## In₀.₅₆₂₅Ga₀.₄₃₇₅As₀.₈₇₅P₀.₁₂₅/Si₁₋ₓGeₓ (x = 0.9375) heterojunction, strained to Ge₀.₉₆₈₇₅Sn₀.₀₃₁₂₅ (110)
ML-HSE06+SOC results
remark: this method failed a lab check
conduction band offset E_c(second layer) − E_c(first layer): 0.18 eV

## crystalline NbZr electrode on a-ZrO₂
ML-r²SCAN results
remark: a learned potential made the glass
unrelaxed work of separation: 3.96 J/m²

## tetragonal F10 Fe1 La6 (space group No. 76)
ML-HSE06 results
estimated energy band gap: 1.12 eV

## triclinic O8 P2 Pb1 Th1 (space group No. 2), (101) surface plane, from the bulk band edges
ML-HSE06 results
VBM depth below vacuum: 8.20 eV

## triclinic Al2 Cu16 Ga7 In7 O32 (space group No. 2)
ML-r²SCAN0 results
remark: without LO-TO splitting
ω_max(Γ): 784 cm⁻¹

## rhombohedral Ca2 Fe1 Ir1 (space group No. 160)
ML-r²SCAN+rVV10 results
unscreened plasma frequency: 2.56 eV

## orthorhombic magnesium metagermanate (space group No. 62), Mgᵢ diffusion, ion charge: 2, path: the easiest
ML-r²SCAN on a learned potential's paths results
E_mig: 1.05 eV

## tetragonal zirconium(IV) carbide (space group No. 115)
ML-r²SCAN+rVV10 results
shear modulus: 149 GPa

## orthorhombic Co1 O6 Pd1 Pt2 (space group No. 65)
ML-r²SCAN+U and HSE06 results
ion-clamped dielectric constant: 7.42

## Mo–Hf–Ca metallic glass (49 at.% Mo, 30 at.% Hf and 21 at.% Ca)
ML-r²SCAN results
remark: a learned potential made the glass
mass density: 8.26 g/cm^3

## a-Mg₀.₈Ba₀.₂O on top of InGaSb₂
ML-r²SCAN with hybrid band edges results
remark: a learned potential made the glass; this method failed a lab check
conduction band offset E_c(insulator) − E_c(semiconductor): 2.60 eV

## triclinic C₁₃H₂₄ClNO (space group No. 2)
ML-r²SCAN results
ion-clamped dielectric constant: 2.52